Estimated by a model fitted to DFT

α-Al2O3 in R-3c, nearest-neighbour configuration of the Cr_i defect and Li on the Al sublattice | estimated HSE06 | charge-neutral pair binding energy: 8.83 eV
2H-WSe2 in P63/mmc, single W vacancy in the first coordination shell of the In_W substitutional defect | ML-HSE06 (remark: shallow levels aren't counted) | -1/-2 charge-state transition energy above the VBM: 0.65 eV
alpha-GaN, P atom occupying a N site beside a Mo atom occupying a Ga site | estimated HSE06 | binding energy (positive if they attract) (between neutral defects): 0.45 eV
β-Ga2O3, B_Ga-V_Ga pair | surrogate HSE06 | binding energy (positive if they attract) (B_Ga(0) + v_Ga(-3) → B_Ga–v_Ga(-3)): 0.4 eV
CoSi2, F_Co–V_Co complex, fluorite-type | surrogate r2SCAN | diffusion barrier: 3.08 eV
4H-SiC, nearest-neighbour configuration of Bi substituting for C and a single O atom replacing C | surrogate HSE06 (remark: shallow levels aren't counted) | transition level above valence band (+3/+1): 1.26 eV
monoclinic HfO2 in P21/c, Ni_Hf substitution next to an extra, interstitial H atom | surrogate HSE06 (remark: shallow levels aren't counted) | ε(-1/-3) above the valence band maximum: 4.67 eV
beta-Si3N4 in P63/m, O_N-Mn_i complex | estimated HSE06 | energy gain upon O_N(-3) + Mn_i(0) → O_N–Mn_i(-3): 1.55 eV
diamond cubic Si in No. 227, pair made of a substitutional Ag atom and vanadium at an interstitial site | ML-predicted HSE (remark: shallow levels aren't counted) | (+/0) donor level above the valence band: 0.3 eV
bixbyite In2O3 in Ia-3, Fe at a site normally held by In in the first coordination shell of Re on the In sublattice | ML-predicted HSE06 | neutral complex dissociation energy: 0.82 eV
molybdenite (MoS2) in P63/mmc, As_Mo-O_i complex | ML-estimated HSE06 | binding energy of the -1 complex: 0.18 eV
h-BN in P63/mmc, interstitial H atom directly beside an interstitial Li atom | ML-estimated HSE06 | binding energy of the complex formed via H_i(+1) + Li_i(+1) → H_i–Li_i(+2): -0.98 eV